# Properties predicted by machine learning for real and hypothetical materials

Si$_{0.71}$Ta$_{0.2}$Zr$_{0.09}$O$_{1.231}$N$_{0.579}$ glass was studied in ML-r2SCAN with HSE06's shift (remark: a learned potential made the glass; this method failed a lab check), where its estimated optical band gap E$_{g}$ from the Tauc plot equals 3.81 eV.
Within ML-r2SCAN+rVV10, 32.8B$_{2}$O$_{3}$·27.2Al$_{2}$O$_{3}$·25.6CaO·14.4SiO$_{2}$ glass (remark: a learned potential made the glass) is found to have a material density of 2.53 g cm⁻³.
63.9SiO$_{2}$·28.6K$_{2}$O·4.1Na$_{2}$O·3.4P$_{2}$O$_{5}$ glass was studied in ML-r2SCAN with HSE06's shift (remark: a learned potential made the glass; this method failed a lab check), where its estimated optical band gap E$_{g}$ from the Tauc plot equals 5.67 eV.
Within ML-r²SCAN, the a-HfO$_{2}$–largely disordered Be$_{3}$Pt interface, with 7 interfacial O atoms per nm² (remark: a learned potential made the glass; this method failed a lab check) is found to have an effective gate work function φ$_{m}$,eff of 3.91 eV.
AlGaN$_{2}$(010) [wurtzite (10-10)] covered by Bi$_{2}$Se$_{3}$(0001), lattice match 2 was studied in ML-r2SCAN+rVV10 with HSE06 band edges, where its valence band step from AlGaN$_{2}$ to Bi$_{2}$Se$_{3}$ equals 0.75 eV.
the a-SiO$_{2}$–BeCa interface was studied in ML-r²SCAN (remark: a learned potential made the glass), where its unrelaxed work of adhesion equals 2.80 J/m².
orthorhombic BiScIrO$_{6}$ (bismuth scandium iridium oxide) (No. 18) was studied in ML-r2SCAN+U (remark: without LO-TO splitting), where its ω$_{max}$(Γ) equals 720 cm-1.
Mg2HgCd2S5 (I-4m2) was studied in ML-r²SCAN, where its isotopically pure average lattice thermal conductivity at 300 K (r2SCAN, BTE) equals 2.56 W/m-K.
monoclinic LaLu$_{7}$Ta$_{8}$O$_{32}$ (lanthanum lutetium tantalum oxide) (No. 5) was studied in ML-r²SCAN, where its bulk elastic modulus equals 169 GPa.
Within ML-r²SCAN, orthorhombic V-Ga-Pd-Ru compound V$_{2}$Ga$_{5}$Pd$_{5}$Ru$_{4}$ (No. 42) is found to have a formation energy per atom of -0.43 eV atom⁻¹.
Within ML-r2SCAN+rVV10, ML α-In$_{2}$Se$_{3}$ (octahedral In down) supported on Ti$_{2}$CCl$_{2}$ is found to have a rigid work of separation of 0.24 J/m².
cubic GdF$_{3}$ (gadolinium fluoride) (No. 227) was studied in ML-r²SCAN (remark: without LO-TO splitting), where its ω$_{max}$(Γ) equals 455 cm-1.
Sm3Mn2C6 (R-3m) was studied in ML-r²SCAN, where its formation energy per atom equals -0.31 eV atom⁻¹.
A (01-1)-oriented surface of triclinic SrPdF$_{6}$ (strontium palladium fluoride) (No. 2) (from the bulk band edges) was studied in ML-HSE, where its VBM depth below vacuum equals 10.48 eV.
Al0.5Ga0.5As0.1875Sb0.8125/ZnTe on ZnTe(110) was studied in ML-HSE06 + spin-orbit coupling (remark: this method failed a lab check), where its valence band step from ZnTe to Al$_{0.5}$Ga$_{0.5}$As$_{0.1875}$Sb$_{0.8125}$ equals 0.52 eV.
NiF$_{2}$(100) covered by MoO$_{3}$(100) was studied in ML-r2SCAN+rVV10 with HSE06 band edges, where its valence band step from NiF$_{2}$ to MoO$_{3}$ equals -0.42 eV.
Within ML-r²SCAN, the Y$_{3}$Si$_{5}$/Ga$_{2}$AsP(001) contact is found to have an interface energy E$_{int}$ of -0.08 J/m².
CaO$_{2}$(001) covered by cubic ZnS(100) was studied in ML-r2SCAN+rVV10 with HSE06 band edges, where its valence band step from CaO$_{2}$ to ZnS equals 1.17 eV.
Bi$_{2}$Se$_{3}$(0001) covered by Si$_{2}$N$_{2}$O(110), lattice match 2 was studied in ML-r2SCAN+rVV10 with HSE06 band edges, where its valence band step from Bi$_{2}$Se$_{3}$ to Si$_{2}$N$_{2}$O equals -0.95 eV.
Within ML-r²SCAN, orthorhombic Ba-Sr-Al-Sn compound BaSr$_{2}$Al$_{2}$Sn$_{2}$ (No. 71) is found to have an ω$_{p}$ of 2.16 eV.
Within ML-r²SCAN, a (01-18)-oriented surface of rhombohedral Zr$_{7}$Nb$_{2}$N$_{9}$ (zirconium niobium nitride) (No. 166) is found to have a work function Φ of 2.44 eV.
A dilute Sn solute in Bi (R-3m) was studied in ML-r2SCAN+rVV10, where its enthalpy of solution from the pure element equals 0.24 eV.
Within ML-r²SCAN, cubic Ti-Ni-Pd-Al compound TiNiPdAl (No. 216) is found to have a bulk elastic modulus of 177 GPa.
An O vacancy (V$_{O}$) in rhombohedral Al$_{3}$O$_{3}$N (No. 166) was studied in ML-HSE (remark: further charges may be stable), where its charge-state transition level (+1/0) referenced to the VBM equals 2.55 eV.